Surrogate-model predictions

crystal  space group  system  theory  remark  ε(+1/0) − E_V [eV]
monoclinic HfO2  P21/c  first-neighbour pair formed by the Si-on-Hf substitution and Li on the Hf sublattice  surrogate HSE06  shallow levels aren't counted  0.75